Machine-learning estimates, not calculations

Formula; Space group; Case; Method; Remark; (+1/0) level measured from the valence band maximum [eV]
4H-SiC; P63mc; Cu_Si substitutional defect in the first coordination shell of the K interstitial; ML-estimated HSE06; shallow levels aren't counted; 0.07